Bi3 O3 S1 (R3̄)
functional: ML-DFT (r2SCAN)
bulk elastic modulus: 41.1 GPa

Au3 Bi9 Mg4 Zn8 (I4/mmm)
functional: ML-DFT (r2SCAN)
estimated band-gap energy: 0.00 eV

fluorite-type SrF₂(111) covered by Os(0001)
functional: ML-r2SCAN+rVV10
remark: this method failed a lab check
W_sep: 0.55 J m⁻²

ScTiNi (P4/nmm)
functional: ML-DFT (r2SCAN)
bulk elastic modulus: 110 GPa

InAs0.625P0.375/In0.125Ga0.875As0.75Sb0.25 on InP(001)
functional: ML-HSE06 + SOC
remark: this method failed a lab check
conduction band step from InAs₀.₆₂₅P₀.₃₇₅ to In₀.₁₂₅Ga₀.₈₇₅As₀.₇₅Sb₀.₂₅: 0.19 eV

non-crystalline silver-tungsten-oxygen-hydrogen (52 at.% Ag, 23 at.% W, 5 at.% O and 20 at.% H, 2.644 g/cm3)
functional: ML-r2SCAN+rVV10
remark: a learned potential made the glass
formation energy E_f: 0.28 eV per atom

TiAl(101) on GeO2(101) (rutile structure)
functional: ML-r2SCAN+rVV10
remark: this method failed a lab check
W_sep: 3.65 J m⁻²

F6 Mn2 Ni1 (R3), (011̄2)-oriented surface, from the bulk band edges
functional: ML-r2SCAN+U
E_vac − E_VBM: 6.68 eV

C2 Ge1 Sc3 (P6₃/mmc), (0001)-oriented surface
functional: ML-DFT (r2SCAN)
surface energy per unit area: 1.74 J m⁻²

non-crystalline gallium-silicon-tellurium (28 at.% Ga, 9 at.% Si and 63 at.% Te)
functional: an ML model of a learned potential
mass density: 4.88 g/cm3

rutile IrO₂(100) grown on cubic ZrRh₃(111), coincidence cell 4
functional: ML-r2SCAN+rVV10
remark: this method failed a lab check
W_sep: 4.03 J m⁻²

amorphous In58Ge42 oxide
functional: ML-r2SCAN+rVV10
remark: a learned potential made the glass
mass density: 5.88 g/cm3

Cu1 Ga1 Te4 Zn2 (I4̄2m), Ga-site Al
functional: an ML model of the study of a defect (r2SCAN, against HSE06's band edges)
remark: further charges may be stable
mid-gap defect formation energy in the most favourable chemical-potential limit: -0.01 eV

Mn5InPd3GeRh2 (P31m)
functional: ML-r2SCAN+rVV10
E_f: -0.43 eV per atom

BaLaGa3S7 (P21)
functional: ML-hybrid DFT (HSE06)
ε_inf: 5.13

amorphous Si61Mg33Al6 oxide
functional: ML-r2SCAN+rVV10
remark: a learned potential made the glass
modulus of elasticity: 85 GPa

Al1 Cr1 Cu2 O4 (P3̄m1)
functional: ML-hybrid DFT (HSE06)
ε_inf: 5.09

amorphous As16Te54Se30
functional: ML-r2SCAN+rVV10
remark: a learned potential made the glass
formation energy E_f: 0.08 eV per atom

P63/mmc Ru(0001) on P42/mnm NiF2(100)
functional: ML-r2SCAN+rVV10 with HSE06 band edges
remark: this method failed a lab check
n-type SBH: 2.97 eV

Cu2 La1 Pd1 (Pnma)
functional: ML-DFT (r2SCAN)
estimated band-gap energy: 0.00 eV

Cu2 F1 Se1 (I4̄2d)
functional: ML-hybrid DFT (HSE06)
estimated band-gap energy: 0.00 eV

interface of β-Al₀.₂₅In₀.₂₅Ga₁.₅O₃ with β-In₀.₅Al₀.₅GaO₃ (substrate: β-Ga₂O₃(2̄01))
functional: an ML model of a dielectric-dependent hybrid + SOC
remark: this method failed a lab check
valence band step from β-Al₀.₅In₀.₅GaO₃ to β-Al₀.₂₅In₀.₂₅Ga₁.₅O₃: -0.29 eV

interface of LaAlO₃ with PbTiO₃ (substrate: BiAl₀.₇₅Lu₀.₂₅O₃(001))
functional: an ML model of a dielectric-dependent hybrid + SOC
remark: this method failed a lab check
conduction band step from LaAlO₃ to PbTiO₃: -2.04 eV

Hg0.5Cd0.5S/InP on InP(001)
functional: ML-HSE06 + SOC
remark: this method failed a lab check
valence band step from InP to Hg₀.₅Cd₀.₅S: -0.43 eV

YCo3 on InAs(001)
functional: ML-r2SCAN with HSE06 band edges
remark: this method failed a lab check
n-type SBH: -0.63 eV

non-crystalline Sr₁₃.₁Si₉.₃Ta₈.₆Al₆.₃O₆₂.₇
functional: an ML model of a learned potential
mass density: 4.64 g/cm3

Rb2BaPu3O12 (P3c1), at 300 K
functional: ML-r2SCAN+U
isotopically pure lattice thermal conductivity: 1.42 W/(m·K)

CaV2O6 (R3m), at 300 K
functional: ML-r2SCAN+rVV10
isotopically pure lattice thermal conductivity: 2.48 W/(m·K)

TiTa3C3 (I4132)
functional: ML-DFT (r2SCAN)
electron-phonon resistivity at 300 K: 48 μΩ·cm

MgCo2O4 (Fd-3m), Mg on Co's site
functional: ML-DD-RSH-CAM
remark: further charges may be stable
(0/−1) acceptor level above the valence band: 1.60 eV

Ag1 Au2 Pt1 (Cmmm)
functional: ML-DFT (r2SCAN)
ωp: 7.04 eV

amorphous B59Si33La8 oxynitride with 24% N
functional: ML-r2SCAN+rVV10
remark: a learned potential made the glass
mass density: 2.59 g/cm3